Machine-learning estimates, not calculations

compound & method & work of interfacial separation [J/m2] \\
\hline
Fm-3m HoS(100) on Cmcm Hf3AlN(001) & ML-estimated r2SCAN+rVV10 & 1.84 \\
LuMg(100) (Pm$\bar{3}$m)/SmRh(110) (Pm$\bar{3}$m) interface & ML-estimated r2SCAN+rVV10 & 2.68 \\